According to ML-r2SCAN+rVV10, olivine-type Ca2GeO4 (010) on top of cubic TiIr3 (100), fit 2 (remark: this method failed a lab check) has a work of separation W_sep of 2.08 J m-2.
According to ML-r2SCAN+rVV10, trigonal MgI2 (01-11) on top of orthorhombic YF3 (010) (remark: this method failed a lab check) has a work of separation W_sep of 0.39 J m-2.
At the ML-r2SCAN+rVV10 level, hexagonal SrAgP (0001) on top of hexagonal Si3N4 (0001) (remark: this method failed a lab check) shows a work of separation W_sep of 2.22 J m-2.
At the ML-r2SCAN+rVV10 level, rhombohedral Ni3S2 (10-11) on top of orthorhombic CrB (010) (remark: this method failed a lab check) shows a work of separation W_sep of 3.27 J m-2.
According to ML-r2SCAN+rVV10, P63/mmc WS2(0001) on Ccce AuSn4(001) (remark: this method failed a lab check) has a work of separation W_sep of 0.37 J m-2.
At the ML-r2SCAN+rVV10 level, tetragonal WSi2 (001) on top of tetragonal AlGaAs2 (100) [zincblende (110)] (remark: this method failed a lab check) shows a work of separation W_sep of 1.67 J m-2.
At the ML-r2SCAN+rVV10 level, rock-salt NdS (100) on top of cubic RbF (100) (remark: this method failed a lab check) shows a work of separation W_sep of 0.45 J m-2.
According to ML-r2SCAN+rVV10, tetragonal BaWO4 (101) on top of tetragonal Ca2ZnN2 (001) (remark: this method failed a lab check) has a work of separation W_sep of 0.76 J m-2.